amorphous Si48N52 at 2.188 g/cm³; ML-r2SCAN meta-GGA (remark: a learned potential made the glass); dielectric constant κ (static) 8